The numbers that follow are not calculations or measurements: all are machine-learned estimates of what the specified method would give. Some random noise has been added.

Question: For Co_{i}–Si_{Hf} in monoclinic hafnium oxide, what is the binding energy (positive if they attract) (between neutral defects) in surrogate hybrid DFT (HSE06)? Answer: 2.22 eV.
For the IrGe/Si (111) interface with a single nickel interstitial (remark: an idealized interface), the segregation energy (best interface site versus semiconductor bulk, negative values favour pile-up) at the surrogate DFT (r2SCAN) level of theory is -1.1 eV.
In surrogate DFT (r2SCAN), the bulk-to-interface segregation energy associated with an extra silver atom between lattice sites at the interface between Si0.9Ge0.1O2 and Si (001) (remark: an idealized interface; a learned potential made the glass) is about -2.67 eV.
[surrogate hybrid DFT (HSE06)] The pairing energy (isolated defects minus complex) for neutral pair from neutral constituents for F_Ge-W_i in zinc blende SiGe (modeled as an ordered alloy) is 2.55 eV.
For an interface holding nitrogen at an areal density of 12.2 nm^-2 between Cu (001) and SnO (001) (litharge type) (remark: not checked against measurements), the relaxed adhesion energy (work per area to split the interface, minimized over which surface keeps the impurity) expected from surrogate DFT (r2SCAN) is 0.1 J/m2.
We consider Au on Si's site next to Li on Si's site in zinc-blende SiGe (F-43m, an ordered alloy), for which the surrogate hybrid DFT (HSE06) E<sub>bind</sub> for neutral defects (isolated defects minus complex) is 0.6 eV.
Surrogate hybrid DFT (HSE06) predicts the interstitial binding energy (relative to the existing neutral cluster and a distant neutral interstitial, positive if bound) for an interstitial carbon atom trapped by the GaV complex in diamond-cubic germanium (Fd-3m, cubic) to be 5.2 eV.
